Estimates from a network trained on simulations

We ran ML-r²SCAN + SOC on Ge2TeSeO5 (P42/nmc) and found that its conduction spin splitting is 0 meV.
We ran ML-r²SCAN + SOC on trigonal KTlTeF₆ (#143) and found that its conduction spin splitting is 68 meV.
We ran ML-r²SCAN + SOC on tetragonal GaKPo₂ (#140) and found that its conduction spin splitting is 0 meV.
We ran ML-r²SCAN + SOC on orthorhombic MgBa₂Te₃ (#62) and found that its conduction spin splitting is 0 meV.
We ran ML-r²SCAN + SOC on C28F24HgN2O2S2 (P-1) and found that its conduction spin splitting is 0 meV.
We ran ML-r²SCAN + SOC on Rb2GeU3O12 (R-3m) and found that its conduction spin splitting is 0 meV.
We ran ML-r²SCAN + SOC on triclinic Ni₃Si₃O₁₀H₂ (#2) and found that its conduction spin splitting is 0 meV.
When Rb4I4Br3O (P2/m) is calculated with ML-r²SCAN + SOC, the conduction spin splitting is 0 meV.
When orthorhombic Sn₂Cu₃Si₃P₆ (#55) is calculated with ML-r²SCAN + SOC, the conduction spin splitting is 0 meV.
We ran ML-r²SCAN + SOC on C3H5N3S (P21/c) and found that its conduction spin splitting is 0 meV.
When Cs4Pb3Ge (P-43n) is calculated with ML-r²SCAN + SOC, the conduction spin splitting is 4 meV.
We ran ML-r²SCAN + SOC on monoclinic HgAg₂GeSe₂Te₂ (#15) and found that its conduction spin splitting is 25 meV.
When Sr3SiGeO7 (I4/mmm) is calculated with ML-r²SCAN + SOC, the conduction spin splitting is 0 meV.
We ran ML-r²SCAN + SOC on monoclinic C₈H₄Br₃N (#14) and found that its conduction spin splitting is 0 meV.
We ran ML-r²SCAN + SOC on cubic AlIrTaLi (#216) and found that its conduction spin splitting is 1 meV.
We ran ML-r²SCAN + SOC on cubic Mg₃BaLiTe₄I (#198) and found that its conduction spin splitting is 0 meV.